ML estimates (not calculations).

ML-r²SCAN with HSE06 band edges predicts that a Hg-on-Zn antisite in Hg2Zn3SeS4 (I-4m2) (in the growth that favours it most) (remark: further charges may be stable) has a formation energy with Fermi level in mid gap of 0.08 eV. an ML model of the study of a defect (r²SCAN+rVV10, against HSE06's band edges) predicts that an Al substitutional on Mg in Mg3Se2S (Cc) (remark: further charges may be stable) has a defect's formation energy in mid-gap, under the growth that favours it of -0.47 eV. ML-r²SCAN with HSE06 band edges gives interstitial O in C16H12NiO12 (P-1) (in the growth that favours it most) (remark: further charges may be stable) a formation energy with Fermi level in mid gap of 1.80 eV. ML-r²SCAN with HSE06 band edges predicts that interstitial Nb in Al8TaNb7O32 (R3) (in the growth that favours it most) (remark: further charges may be stable) has a formation energy with Fermi level in mid gap of -0.07 eV.